These calculated values have been blurred a little, so none is exact.

In the approximate r²SCAN description of Ca_Zr-La_Zr in monoclinic ZrO2 (P2_1/c, monoclinic), the complex binding energy (Ca_Zr′′ + La_Zr′ ⇌ (Ca_Zr-La_Zr)′′′, positive = bound) is about -0.57 eV.
With exchange and correlation described by approximate dielectric-dependent hybrid with spin–orbit coupling, the conduction band offset ΔE_c (positive if lower in KNbO3) for the KNbO3/SrZrO3 interface, pseudomorphic on PrScO3(001) (remark: this method failed a lab check: barrier for electrons) is about 2.56 eV.
Estimated complex binding energy (Ca_Al^{×} + La_Al^{×} ⇌ (Ca_Al-La_Al)^{×}, positive = bound) for Ca_Al-La_Al in corundum (Al2O3) (approximate HSE06): about 0.9 eV.
Result for the In0.4375Ga0.5625P0.1875Sb0.8125/AlGaSb (37.5% Al) interface, pseudomorphic on GaSb(001), approximate HSE06 with spin–orbit coupling level, valence band offset ΔE_v (positive if lower in Al0.375Ga0.625Sb): 0.2 eV.
The approximate r²SCAN result for the rigid work of separation of crystalline Nb3WC4 on an a-ZrO2 substrate, with 4.5 O/nm² at the interface (remark: a learned potential made the glass) is 3.24 J m⁻².
With the approximate HSE06 functional, the metastable (+4/+3) thermodynamic transition level below the conduction band edge for C on O's site next to Si on Hf's site in HfO2 (Pca21) works out to about 3.02 eV.
[approximate HSE06] The (+2/+1) thermodynamic transition level above the valence band edge for F_O-Ti_Ga in β-Ga2O3 (C2/m, monoclinic) is 2.52 eV.
We report the approximate r²SCAN complex binding energy (N_P^{×} + Te_P^{•} ⇌ (N_P-Te_P)^{•}, positive = bound) for N_P-Te_P in zinc blende GaP (F-43m, cubic) as about 0.3 eV.
The approximate HSE06 functional places the metastable (-1/-2) thermodynamic transition level above the valence band edge for the point defect O_N in sinoite (Si2N2O) at about 6.8 eV.
Method: approximate r²SCAN (Ansatz, on a learned potential's structure, coarse mesh); property: E_seg per defect; structure: a Σ13(320) iridium grain boundary with chlorine replacing the host atom at the large-volume site; value: -2.98 eV.
For the complex binding energy (H_i′ + H_i′ ⇌ (H_i-H_i)′′, positive = bound) for H_i-H_i in cuprite (Cu2O) (remark: the host may rearrange around H_i–H_i(-2); the host may rearrange around H_i(-1)), the approximate HSE06 value is about 0.62 eV.
System: carbon occupying Ge or Si lattice sites at the interface of Si0.75Ge0.25 on (110)-oriented silicon (1.19×10¹⁴ atoms/cm²) (remark: the alloy is an ordered stand-in); functional: approximate r²SCAN; energy difference ΔE for Si-site substitution in the first Si atomic layer, measured from the main interface site: about -0.01 eV.
